A fitted model's guesses.

With ML-r2SCAN+rVV10, we obtain for Rb2CeI4Br2 (C2/m) a formation enthalpy of -1.65 eV per atom. With ML-r2SCAN, we obtain for Ag₂InGaO₄ (#7) a formation enthalpy of -1.21 eV per atom. Calculations on AlO(NO3) (Pbca) with ML-r2SCAN+rVV10 yield a formation enthalpy of -1.47 eV per atom. Calculations on LiMoIn₂₆P₂₆ (#216) with ML-r2SCAN+rVV10 yield a formation enthalpy of -0.28 eV per atom. With ML-HSE06, we obtain for BiCu3Pb2O6 (C2/m) a formation enthalpy of -0.83 eV per atom. With ML-r2SCAN+rVV10, we obtain for SnCdBi₂ (#129) a formation enthalpy of 0.11 eV per atom. Calculations on Ta5TcC2 (I4/mcm) with ML-r2SCAN yield a formation enthalpy of -0.54 eV per atom. With ML-r2SCAN, we obtain for MgVS₂ (#122) a formation enthalpy of -1.27 eV per atom.